crystal	space group	functional	hole Fröhlich parameter α<sub>h</sub>
Bi<sub>2</sub>LaO<sub>4</sub>Cl	P4/mmm, No. 123	ML-DFT (r2SCAN)	4